1. NdAuSb2 in P4/nmm: ML-r2SCAN+rVV10 bulk elastic modulus 79 GPa
2. tetragonal ScHfN$_2$ in P4/mmm, #123: ML-r2SCAN meta-GGA bulk elastic modulus 252 GPa
3. orthorhombic Pt$_{15}$OsSe$_{16}$ in Fmm2, #42: ML-r2SCAN+rVV10 bulk elastic modulus 114 GPa
4. orthorhombic MgRh$_2$Ge$_4$S$_6$ in Pbca, #61: ML-r2SCAN+rVV10 bulk elastic modulus 98 GPa
5. trigonal Sb$_3$O$_3$S in P$\bar{3}$1m, #162: ML-r2SCAN meta-GGA bulk elastic modulus 28.0 GPa
6. triclinic Tl$_{16}$Zn$_7$TcTe$_{16}$ in P1, #1: ML-r2SCAN meta-GGA bulk elastic modulus 21.0 GPa
7. monoclinic Zn$_{17}$O$_{24}$ in P2/m, #10: ML-r2SCAN+U bulk elastic modulus 141 GPa
8. tetragonal Y$_5$Pd$_2$In in I4/mcm, #140: ML-DFT-LDA bulk elastic modulus 71 GPa
9. trigonal PtAl$_3$O$_6$H$_2$ in P$\bar{3}$m1, #164: ML-r2SCAN meta-GGA bulk elastic modulus 196 GPa
10. monoclinic Na$_2$MgMnO$_4$ in P2/m, #10: ML-r2SCAN+U bulk elastic modulus 121 GPa
11. orthorhombic ZrTiVO$_6$ in Pna2$_1$, #33: ML-r2SCAN+U+rVV10 bulk elastic modulus 217 GPa
12. AlHf4N4 in I4/m: ML-r2SCAN meta-GGA bulk elastic modulus 225 GPa
13. orthorhombic TlMnCoS$_4$ in Imma, #74: ML-r2SCAN meta-GGA bulk elastic modulus 76 GPa
14. cubic Ta$_6$IrGe in Pm$\bar{3}$, #200: ML-r2SCAN meta-GGA bulk elastic modulus 231 GPa
15. trigonal Rb$_3$Lu(BO$_3$)$_2$ in P$\bar{3}$m1, #164: ML-r2SCAN+rVV10 bulk elastic modulus 64 GPa
16. trigonal Hf$_2$Te$_3$ in P3m1, #156: ML-r2SCAN+D4 bulk elastic modulus 35.3 GPa